# Properties predicted by machine learning for possibly hypothetical materials (not simulated directly)

Q: What does ML-r²SCAN give for amorphous Zr67Hf17P16 (remark: a learned potential made the glass)?
A: The volumetric mass density is 7.57 g/cm3.